ScMo2B6 (space group R-3m, no. 166) by ML-DFT (r2SCAN) → estimated band gap Eg 0.00 eV
aluminum-arsenic-tellurium-selenium glass (41 at.% Al, 18 at.% As, 5 at.% Te and 36 at.% Se) by ML-DFT (r2SCAN) (remark: a learned potential made the glass) → static dielectric constant 10.9
CuZn on ZnTe(001) by ML-r²SCAN with HSE06 band edges (remark: this method failed a lab check) → Ec − EF at the interface 1.16 eV
Fr3Sb2(NO3)3F6 (space group C2/c, no. 15), (100) surface plane by ML-DFT (r2SCAN) → surface energy σ 0.13 J/m^2
amorphous Ge14Ga8Se56S22 by ML-r²SCAN+D3 (remark: a learned potential made the glass) → estimated bandgap without tail states 1.66 eV
PtZn contact on CdSe(10-10) by ML-DFT (r2SCAN) → interfacial energy γ 0.96 J/m^2
Sr2NpV15Ir7O55 (space group P-1, no. 2) by ML-r²SCAN+U → electronic dielectric constant 6.18
interface of InP with InAs1−xSbx (x = 0.25) grown on GaSb(001) by ML-HSE06 + spin-orbit coupling (remark: this method failed a lab check) → CBM of InAs0.75Sb0.25 relative to InP -0.39 eV
MgAl6Ni4B13 (space group P4/m, no. 83) by ML-DFT (r2SCAN) → estimated band gap Eg 0.00 eV
Ni2GeAs (space group P-6m2, no. 187) by ML-HSE06 with spin-orbit coupling → estimated band gap Eg 0.00 eV
monolayer MoSe2 on TiSe2 by ML-r²SCAN+rVV10 → unrelaxed W_sep 0.28 J/m^2
Sr5ZnO6 (space group C2/m, no. 12), (201) surface plane, from the bulk band edges by ML-hybrid DFT (HSE06) → ionization potential 4.62 eV
YSiS3 (space group P21/c, no. 14) by ML-DFT (r2SCAN) → hole eff. mass 1.59 m0
AgInS2 (space group I-42d), Ag and In on each other's sites, charge: 0 by ML-r²SCAN+rVV10 → formation energy of a pair of neighbouring anti-site defects 1.23 eV
F-43m ZnS(110) on Fd-3m Si(100) by ML-r²SCAN+rVV10 with HSE06 band edges → VBM of ZnS relative to Si -1.62 eV
interface between Au(111) and Al2SiO5(001) by ML-r²SCAN+rVV10 with HSE06 band edges → Ec − EF at the interface 4.22 eV